Approximate values: calculated results with some random noise added.

For reference, the approximate DFT-HSE06 metastable trap level Et − Ev (1+/0) for substitutional C on the O site paired with substitutional Zr on the Hf site in m-HfO2 is 3.0 eV.
The metastable trap level Et − Ev (0/1−) for substitutional Be on the Ga site paired with substitutional C on the O site in β-Ga2O3, according to approximate DFT-r2SCAN, is 2.6 eV.
We report the approximate DFT-r2SCAN metastable trap level Et − Ev (1−/2−) for F on O's site next to N on O's site in alpha-Al2O3 (R-3c) as about 6.2 eV.
The approximate DFT-HSE06 number for the metastable trap level Et − Ev (3−/4−) of substitutional Si on the Al site paired with a vacancy on the Al sublattice in α-Al2O3 (R-3c) (remark: Si_Al–v_Al(-4) may not be converged; Si_Al–v_Al can rearrange into a lower defect) is about 7.54 eV.
Applied to substitutional S on the O site paired with a vacancy on the Zn sublattice in wurtzite ZnO (remark: S_O–v_Zn can rearrange into a lower defect), approximate DFT-HSE06 gives the metastable trap level Et − Ev (0/1−) as 1.7 eV.
Within approximate DFT-r2SCAN, the metastable trap level Et − Ev (2−/3−) for substitutional Ta on the Zr site paired with a vacancy on the O sublattice in m-ZrO2 comes to about 3.90 eV.
In this work, the metastable trap level Et − Ev (3+/2+) for Ge on Y's site next to N on O's site in cubic Y2O3 (Ia-3) at the approximate DFT-r2SCAN level is about 1.2 eV.
System: substitutional C on the O site paired with substitutional Ti on the Zr site in monoclinic ZrO2 (P21/c); functional: approximate DFT-HSE06; metastable trap level Et − Ev (0/1−): about 3.53 eV.
The approximate DFT-HSE06 number for the metastable trap level Et − Ev (2+/1+) of Ge on Y's site next to Zr on Y's site in cubic Y2O3 (Ia-3) is about 3.78 eV.
Our approximate PBE0 estimate of the metastable trap level Et − Ev (2−/3−) for substitutional La on the Hf site paired with substitutional Ta on the Hf site in HfO2 (Pca21) is about 5.27 eV.
This section concerns substitutional C on the O site in beta-Ga2O3 (C2/m), whose metastable trap level Et − Ev (2+/1+) in approximate PBE0 is 2.80 eV.
Result for substitutional Ca on the Al site paired with substitutional Si on the Al site in sapphire (Al2O3), approximate DFT-r2SCAN level, metastable trap level Et − Ev (0/1−): 7.5 eV.
We report the approximate DFT-r2SCAN metastable trap level Et − Ev (0/1−) for substitutional Hf on the Si site paired with Li at an interstitial site in α-quartz SiO2 (P3221) (remark: the host may rearrange around Hf_Si–Li_i(-1)) as about 5.1 eV.
The predicted metastable trap level Et − Ev (3−/4−) for substitutional Hf on the Al site paired with substitutional Si on the Al site in sapphire (Al2O3) (remark: Hf_Al–Si_Al(-4) can rearrange into a lower defect; some electrons of Hf_Al–Si_Al(-4) may be the host's own), using approximate DFT-HSE06, is 7.93 eV.
If you need the metastable trap level Et − Ev (2−/3−) for substitutional C on the B site paired with substitutional C on the B site in BN (F-43m), approximate DFT-r2SCAN gives about 5.38 eV.
For substitutional Si on the Zr site paired with substitutional Sr on the Zr site in monoclinic ZrO2 (remark: the host may rearrange around Si_Zr–Sr_Zr(0)), the metastable trap level Et − Ev (0/1−) expected from approximate DFT-r2SCAN is about 1.02 eV.
Method: approximate DFT-r2SCAN; property: metastable trap level Et − Ev (4+/3+); structure: substitutional N on the O site paired with substitutional P on the Si site in hafnon (HfSiO4); value: about -0.22 eV.
